Estimated by a model fitted to DFT

| crystal | method | remark | interfacial work of separation [J m⁻²] |
|---|---|---|---|
| Fm-3m Ni(111) on P63/mmc WSe2(0001) | ML-estimated r²SCAN+rVV10 | this method failed a lab check: work of separation | 1.23 |
| LaSn₃ (100) with a CuAl₂ (101) overlayer | ML-estimated r²SCAN+rVV10 | - | 1.7 |
| MnF₂ (100) with a CaS (100) overlayer | ML-estimated r²SCAN+rVV10 | - | 0.62 |
| P-6m2 MoC(11-20) on P63mc ZnS(0001)A [4H polytype] | ML-estimated r²SCAN+rVV10 | this method failed a lab check: work of separation | 1.33 |
| C2/m Nb2Se(100) on Pm-3m TmTl(111) | ML-estimated r²SCAN+rVV10 | - | 1.84 |
| Pm-3n Nb3Te(111) on P63/mmc Sr(0001) | ML-estimated r²SCAN+rVV10 | - | 1.71 |
| I-42d CaGeN2(110) on I41/amd TiO2(101) | ML-estimated r²SCAN+rVV10 | - | 1.06 |
| ScRh₃ (110) with a TaIr₃ (110) overlayer | ML-estimated r²SCAN+rVV10 | - | 6.94 |
| HfO₂ (100) (polar orthorhombic hafnia structure) covered by CuAu (101) | ML-estimated r²SCAN+rVV10 | this method failed a lab check: a work of adhesion's change between two substrates | 0.9 |
| LaPb₃ (100) with an YP (100) overlayer | ML-estimated r²SCAN+rVV10 | - | 1.01 |
| MgB₉N (10-11) with a SrPd₅ (10-10) overlayer | ML-estimated r²SCAN+rVV10 | this method failed a lab check: work of separation | 3.47 |
| Hf₅Al₃N (10-10) with an Au (100) overlayer | ML-estimated r²SCAN+rVV10 | - | 3.72 |
| CdP₂ (100) with a ZrH₂ (101) overlayer | ML-estimated r²SCAN+rVV10 | this method failed a lab check: work of separation | 1.06 |
| TlI (010) with a Bi₄Te₃ (10-14) overlayer | ML-estimated r²SCAN+rVV10 | - | 0.3 |
| LiBr (100) with a NiAl (110) overlayer | ML-estimated r²SCAN+rVV10 | this method failed a lab check: work of separation | 0.28 |
| I-42d ZnSnSb2(100) on I-42d CdSnAs2(100) | ML-estimated r²SCAN+rVV10 | - | 1.44 |
| Pt (110) with a Ru₅Si₃ (110) overlayer | ML-estimated r²SCAN+rVV10 | - | 5.15 |
| Nb₄O₅ (100) with a Ni₃C (01-12) overlayer | ML-estimated r²SCAN+rVV10 | - | 3.74 |
| TmIn₃ (100) with a Pt₃Ge₂ (100) overlayer | ML-estimated r²SCAN+rVV10 | - | 3.09 |
| hexagonal MoS₂ (0001) with a K₃Bi (0001) overlayer | ML-estimated r²SCAN+rVV10 | - | 0.42 |
| Ag₂ZnSiS₄ (010) with a Ta₂Ni (211) overlayer | ML-estimated r²SCAN+rVV10 | this method failed a lab check: work of separation | 2.24 |
| YbHg (110) with a SmRh (110) overlayer | ML-estimated r²SCAN+rVV10 | - | 2.35 |
| Ga₂AsP (001) [zincblende (100)] with a SrPd₂ (100) overlayer | ML-estimated r²SCAN+rVV10 | this method failed a lab check: work of separation | 2.58 |
| P63/mmc Sm(0001) on P-3m1 AgScSe2(10-10) | ML-estimated r²SCAN+rVV10 | this method failed a lab check: work of separation | 2.14 |